amorphous Zn17S83 (at.%)
functional: ML-r2SCAN+rVV10
remark: a learned potential made the glass
E-modulus: 16.3 GPa

amorphous (HfO2)0.663(Al2O3)0.205(SiO2)0.133
functional: ML-r2SCAN+rVV10
remark: a learned potential made the glass
E-modulus: 143 GPa